A fitted model's guesses for real and hypothetical materials:

ML-r2SCAN+U predicts that cubic Fe₃Ga₂Si₃O₁₂ in Ia3̄d has a G of 79 GPa.